Estimated by a model fitted to DFT

- diamond cubic Si, Re$_\text{Si}$–N$_\text{Si}$: surrogate DFT-HSE06 (remark: shallow levels aren't counted) (2+/+) charge transition level above the VBM 0.64 eV
- 4H-CSi, Si$_\text{i}$–F$_\text{i}$: ML-predicted DFT-HSE06 E$_{bind}$ (energy cost of separating the pair) for E$_{F}$ at midgap 1.87 eV
- MgO (Fm-3m), B on Mg's site next to interstitial Cu: ML-DFT-HSE06 (remark: shallow levels aren't counted) (3+/2+) charge transition level above the VBM 1.96 eV
- wurtzite GaN (P63mc), interstitial Be next to interstitial K: ML-DFT-HSE06 (remark: shallow levels aren't counted) (3+/+) charge transition level below the CBM 0.31 eV
- BN (F-43m), Ba on B's site next to interstitial Be: ML-DFT-HSE06 E$_{bind}$ (energy cost of separating the pair) for E$_{F}$ at midgap 3.37 eV
- hafnium oxide (HfO$_{2}$) (Pca2$_{1}$), C$_\text{i}$–Re$_\text{Hf}$: ML-estimated DFT-HSE06 E$_{bind}$ (energy cost of separating the pair) for Re$_\text{Hf}^{+}$ + C$_\text{i}^{2+}$ → (Re$_\text{Hf}$–C$_\text{i}$)$^{3+}$ 0.66 eV
- tetragonal OSn, Ge diffusing interstitially, q=+4: ML-DFT-r2SCAN migration barrier 1.11 eV
- sapphire (Al$_{2}$O$_{3}$), Li$_\text{Al}$–Ca$_\text{Al}$: ML-DFT-HSE06 (remark: shallow levels aren't counted) (0/-) charge transition level above the VBM 1.41 eV
- zinc-blende AsB, Ge diffusing interstitially, q=0: ML-DFT-HSE06 migration barrier 1.41 eV
- wurtzite AlN (P63mc), Ag on Al's site next to Sn on Al's site: ML-predicted DFT-HSE06 E$_{bind}$ (energy cost of separating the pair) for neutral defects 4.16 eV
- fluorite-type CaF$_{2}$, As diffusing interstitially, q=+3: estimated DFT-r2SCAN migration barrier 2.01 eV
- wurtzite ZnO, Si at the Zn position complexed with B at the Zn position: estimated DFT-HSE06 E$_{bind}$ (energy cost of separating the pair) for E$_{F}$ at the VBM -0.72 eV